Rough figures, taken from calculations and perturbed at random

A nearest-neighbor Mg_{Ga}–V_{Ga} pair in gallium arsenide was studied in approximate hybrid DFT (HSE06) (remark: Mg_Ga–v_Ga can rearrange into a lower defect), where its (4−/3−) transition level above the valence band equals 1.01 eV. Ca on Hf's site next to Lu on Hf's site in monoclinic HfO2 (P21/c) was studied in approximate hybrid DFT (HSE06) (remark: the host may rearrange around Ca_Hf–Lu_Hf(+2); the host may rearrange around Ca_Hf–Lu_Hf(+1)), where its (+/2+) double donor level above the valence band equals 0.46 eV. A nearest-neighbor In_{Ga}–Oᵢ pair in beta-gallium(III) oxide (C2/m, No. 12) was studied in approximate hybrid DFT (HSE06), where its (0/+) donor level above the valence band equals 1.13 eV. A nearest-neighbor Ga_{In}–W_{In} pair in bixbyite indium(III) oxide (Ia3̄, No. 206) was studied in approximate hybrid DFT (HSE06), where its association energy (Fermi energy at mid-gap, energy cost of separating the pair) equals 0.3 eV. Al on Ti's site next to Na on Sr's site in tetragonal SrTiO3 (I4/mcm) was studied in approximate hybrid DFT (HSE06) (remark: sensitive to the host's soft mode; the perfect host can distort, which the reference lacks), where its association energy (Fermi energy at mid-gap, energy cost of separating the pair) equals 0.1 eV. Within approximate hybrid DFT (HSE06), a nearest-neighbor Cd_{Ga}–V_{Ga} pair in gallium nitride (remark: Cd_Ga–v_Ga(0) can rearrange into a lower defect; the host may rearrange around Cd_Ga–v_Ga(0); Cd_Ga–v_Ga can rearrange into a lower defect) is found to have an association energy ((Cd_{Ga}-V_{Ga})⁰ from Cd_{Ga}⁻ + V_{Ga}⁺, energy cost of separating the pair) of 1.42 eV. Within approximate hybrid DFT (HSE06), a nearest-neighbor N_{O}–N_{O} pair in cubic yttria (Ia3̄, No. 206) (remark: N_O–N_O(+4) may not be converged; the host may rearrange around N_O–N_O(+4)) is found to have a (3+/4+) transition level above the valence band of 0.24 eV. S on O's site next to a vacancy of O in alpha-quartz SiO2 (P3221) was studied in approximate hybrid DFT (HSE06), where its association energy ((S_{O}-V_{O})⁻ from S_{O}⁰ + V_{O}⁻, energy cost of separating the pair) equals 0.64 eV. Within approximate hybrid DFT (HSE06), a nearest-neighbor C_{O}–W_{Hf} pair in ordered Hf₀.₅Zr₀.₅O₂ (Pc, No. 7) (ordered alloy) (remark: some electrons of C_O–W_Hf(-4) may be the host's own) is found to have a (4−/2−) transition level above the valence band of 4.9 eV. Within approximate hybrid DFT (HSE06), a nearest-neighbor Hf_{Al}–V_{Al} pair in θ-aluminum oxide is found to have an association energy ((Hf_{Al}-V_{Al})⁰ from Hf_{Al}⁺ + V_{Al}⁻, energy cost of separating the pair) of 0.27 eV. Within approximate hybrid DFT (HSE06), Ga on Zn's site next to N on O's site in InGaZnO4 (P2/m) (an ordered alloy) is found to have an association energy (neutral pair from neutral constituents, energy cost of separating the pair) of 1.36 eV. A nearest-neighbor B_{N}–C_{N} pair in h-boron nitride was studied in approximate hybrid DFT (HSE06), where its (−/0) acceptor level above the valence band equals 2.83 eV. A nearest-neighbor Be_{C}–Cᵢ pair in carbon (Fd3̄m, No. 227) was studied in approximate hybrid DFT (HSE06) (remark: Be_C–C_i(+2) has rearranged away from the named sites), where its association energy (Fermi energy at the valence band edge, energy cost of separating the pair) equals 10.52 eV. A nearest-neighbor B_{C}–B_{C} pair in 3C-silicon carbide (F4̄3m, No. 216) was studied in approximate hybrid DFT (HSE06), where its association energy ((B_{C}-B_{C})⁺ from B_{C}⁰ + B_{C}⁺, energy cost of separating the pair) equals 0.74 eV. Within approximate hybrid DFT (HSE06), a nearest-neighbor Au_{Si}–B_{Si} pair in silicon is found to have an association energy (Fermi energy at mid-gap, energy cost of separating the pair) of -0.36 eV. Within approximate hybrid DFT (HSE06), Ga on Ge's site next to Sb on Ge's site in diamond-cubic Ge (Fd-3m) is found to have an association energy ((Ga_{Ge}-Sb_{Ge})⁰ from Ga_{Ge}⁻ + Sb_{Ge}⁺, energy cost of separating the pair) of 0.49 eV. Within approximate hybrid DFT (HSE06), Ge on Al's site next to Mg on Al's site in wurtzite AlN (P63mc) is found to have an association energy ((Ge_{Al}-Mg_{Al})²⁻ from Ge_{Al}⁻ + Mg_{Al}⁻, energy cost of separating the pair) of -0.49 eV. La on Zr's site next to Si on Zr's site in monoclinic ZrO2 (P21/c) was studied in approximate hybrid DFT (HSE06) (remark: the host may rearrange around La_Zr–Si_Zr(+2); the host may rearrange around La_Zr(+2)), where its association energy (Fermi level at the host's own trapped hole's level, energy cost of separating the pair) equals 0.37 eV. A nearest-neighbor Y_{Ca}–Fᵢ pair in fluorite calcium fluoride was studied in approximate hybrid DFT (HSE06), where its (0/+) donor level above the valence band equals 1.6 eV. A nearest-neighbor N_{Se}–V_{Se} pair in 2H-tungsten diselenide was studied in approximate hybrid DFT (HSE06) (remark: N_Se–v_Se(-2) has its parts in two layers), where its (2−/−) double acceptor level above the valence band equals 1.75 eV. Within approximate hybrid DFT (HSE06), interstitial manganese (Mnᵢ) diffusion in zircon-type hafnium silicate (triply positive, unpaired electrons: 4) is found to have an E_mig along [0 0 1] of 1 eV. A nearest-neighbor Te_{As}–V_{As} pair in aluminum arsenide was studied in approximate hybrid DFT (HSE06) (remark: the host may rearrange around Te_As–v_As(-1); Te_As–v_As can rearrange into a lower defect), where its (−/0) acceptor level below the conduction band equals 0.08 eV. P on Si's site next to Si on N's site in β-Si3N4 (P63/m) was studied in approximate hybrid DFT (HSE06) (remark: P_Si–Si_N(-2) can rearrange into a lower defect; some electrons of P_Si–Si_N(-3) may be the host's own; P_Si–Si_N can rearrange into a lower defect), where its (3−/2−) triple acceptor level above the valence band equals 4.98 eV. Within approximate DFT (r2SCAN), vacancy-assisted diffusion of substitutional nickel on zinc sites in zinc-blende ZnS (doubly negative, unpaired electrons: 2) is found to have a migration barrier for 3D percolation of 1.58 eV. Within approximate DFT (r2SCAN), interstitial argon (Arᵢ) diffusion in magnesium oxide (net charge 0) is found to have a migration barrier for 3D percolation of 0.34 eV. Within approximate hybrid DFT (HSE06), a nearest-neighbor V_{Zn}–V_{Zn} pair in zinc oxide (remark: the host may rearrange around v_Zn–v_Zn(0)) is found to have an association energy ((V_{Zn}-V_{Zn})⁰ from V_{Zn}⁰ + V_{Zn}⁰, energy cost of separating the pair) of 1.71 eV. Within approximate hybrid DFT (HSE06), a nearest-neighbor Y_{Ti}–Hᵢ pair in anatase titanium dioxide is found to have an association energy (Fermi energy at mid-gap, energy cost of separating the pair) of 0.28 eV.